Surrogate-model predictions

* film of hexagonal NbN(10-10) on TiSi₂(010) [Fddd]: ML-estimated r2SCAN+rVV10 work of separation 2.28 J/m²
* P41212 Ti5Si4(100) on P-3m1 NiTe2(0001): ML-estimated r2SCAN+rVV10 work of separation 2.06 J/m²
* film of hexagonal Zn(0001) on ε-ZnO₂H₂(001): ML-estimated r2SCAN+rVV10 (remark: this method failed a lab check: work of separation) work of separation 0.81 J/m²
* film of fcc Pt(111) on hexagonal Hf₅Ge₃(10-10): ML-estimated r2SCAN+rVV10 work of separation 5.49 J/m²
* I4/mcm V5Si3(100) on Pnma Mg2SiO4(100): ML-estimated r2SCAN+rVV10 (remark: this method failed a lab check: work of separation) work of separation 1.45 J/m²
* film of rock-salt LaBi(100) on tetragonal NbP(001): ML-estimated r2SCAN+rVV10 work of separation 2.66 J/m²
* Pt₃Sn(111)/Si-terminated V₃Si(111) interface: ML-estimated r2SCAN+rVV10 (remark: this method has passed no lab check, and failed one on pairs that react) work of separation 3.72 J/m²
* film of tetragonal Ni₂B(101) on tetragonal La₂O₂Te(102): ML-estimated r2SCAN+rVV10 (remark: this method failed a lab check: work of separation) work of separation 1.25 J/m²
* film of tetragonal HfO₂(001) on trigonal Pr₂O₂Se(0001): ML-estimated r2SCAN+rVV10 work of separation 1.52 J/m²
* film of hexagonal Zr(10-10) on α-V₃S(101): ML-estimated r2SCAN+rVV10 work of separation 3.74 J/m²
* film of L12 NbRh₃(100) on hexagonal CaP(10-10): ML-estimated r2SCAN+rVV10 (remark: this method failed a lab check: work of separation) work of separation 3.14 J/m²
* Pnma FeB(001) on P21/c Ca3WO6(001): ML-estimated r2SCAN+rVV10 (remark: this method failed a lab check: work of separation) work of separation 1.79 J/m²
* film of fcc Th(100) on rock-salt TbAs(100): ML-estimated r2SCAN+rVV10 work of separation 2.1 J/m²
* film of cubic NdB₆(111) on monoclinic TaSe₃(10-1): ML-estimated r2SCAN+rVV10 work of separation 0.54 J/m²
* P4/mmm CoPt(100) on P21 Te2O5(001): ML-estimated r2SCAN+rVV10 (remark: this method failed a lab check: work of separation) work of separation 1.82 J/m²
* film of tetragonal Ni₃P(101) on η′-Cu₆Sn₅(110): ML-estimated r2SCAN+rVV10 work of separation 2.55 J/m²
* film of hexagonal La(0001) on TaN(11-20) [P-6m2]: ML-estimated r2SCAN+rVV10 work of separation 3.04 J/m²
* film of α-Nd₂S₃(101) on hexagonal PrBr₃(10-10): ML-estimated r2SCAN+rVV10 work of separation 0.31 J/m²
* film of cubic YIr₂(100) on hexagonal Ti₂InN(0001): ML-estimated r2SCAN+rVV10 work of separation 4.72 J/m²
* film of orthorhombic Zr₂Se(110) on tetragonal FeNi(100): ML-estimated r2SCAN+rVV10 work of separation 3.72 J/m²
* I41/amd Mo2N(001) on F-43m GaSb(100): ML-estimated r2SCAN+rVV10 (remark: this method failed a lab check: work of separation) work of separation 2.19 J/m²
* film of bcc Ra(110) on hexagonal WN(10-10): ML-estimated r2SCAN+rVV10 work of separation 1.8 J/m²
* film of CsCl-type HoHg(110) on cubic Rb₂Te(110): ML-estimated r2SCAN+rVV10 (remark: this method failed a lab check: work of separation) work of separation 0.66 J/m²
* film of hexagonal Co(10-11) on monoclinic Ni₃Sn₄(20-1): ML-estimated r2SCAN+rVV10 work of separation 2.94 J/m²